Calculated results with some random noise added

{"compound": "CdTe", "system": "mobile interstitial Au with charge +1, zinc-blende", "method": "approximate r2SCAN", "activation energy for migration (in all three dimensions) [eV]": 0.64}
{"compound": "litharge-type SnO", "system": "+3 state of Cl_O–V_O pair", "method": "approximate r2SCAN", "remark": "The lowest form's or the saddle's largest moves, in the smaller cell and then in HSE06, add up to over 0.8 Å, so HSE06's value is less sure", "migration enthalpy (within the (0 0 1) plane) [eV]": 0.97}
{"compound": "BN", "system": "F on N moving with a neighbouring V_N, q = +3, hexagonal", "method": "approximate r2SCAN", "remark": "r2SCAN's barrier changed by -0.39 eV from the smaller supercell to the larger, so it may not be converged in the cell's size; The guest and the vacancy have formal charges of one sign, so they may repel, and be kept together only by the definition; At the highest saddle the closed shell isn't the lowest electronic state", "migration barrier (in all three dimensions) [eV]": 4.78}
{"compound": "GaAs", "system": "substitutional Y on the Ga sublattice diffusing with a Ga vacancy with charge -3, zinc-blende", "method": "approximate r2SCAN", "migration barrier (in all three dimensions) [eV]": 2.37}
{"compound": "ZnTe", "space_group": "F-43m", "system": "interstitial O atom in charge state 0, zinc-blende", "method": "approximate r2SCAN", "migration barrier (in all three dimensions) [eV]": 0.5}
{"compound": "La2O3", "space_group": "P-3m1", "system": "H migration by the interstitial mechanism, hexagonal, charge -1", "method": "approximate r2SCAN", "rate-limiting migration barrier (within the (0 0 1) plane) [eV]": 0.97}
{"compound": "TiO2", "system": "diffusing Be interstitials with charge +2, anatase", "method": "approximate r2SCAN", "hopping barrier for long-range diffusion (in all three dimensions) [eV]": 1.42}
{"compound": "SiC", "system": "interstitially diffusing Fe in the +2 charge state, 4H", "method": "approximate r2SCAN", "remark": "At the highest saddle the closed shell isn't the lowest electronic state; If the spin changes on the way, to 4 unpaired electrons, the barrier in r2SCAN could be as low as 2.48 eV; If the spin changes on the way, to 4 unpaired electrons, the barrier in HSE06 could be as low as 2.27 eV; If the spin changes on the way, to 2 unpaired electrons, the barrier in r2SCAN in the smaller cell could be as low as 2.63 eV", "long-range migration barrier (within the (0 0 1) plane) [eV]": 3.53}